{"compound": "Sr5CuO6(113) slab", "space_group": "No. 12", "method": "ML-r2SCAN+U+rVV10", "ionization potential [eV]": 3.7}
{"compound": "Sn(100)/monolayer MoSi2N4", "method": "ML-r2SCAN+rVV10", "unrelaxed separation energy per unit area [J/m^2]": 0.3}
{"compound": "CuTl11Ni12In24", "space_group": "C2/m", "method": "ML-r2SCAN+U", "bulk modulus K [GPa]": 66}
{"compound": "β-Ga2O3(010) with a Ti3Ir overlayer", "method": "ML-r2SCAN meta-GGA", "interfacial energy γ [J/m^2]": -2.1}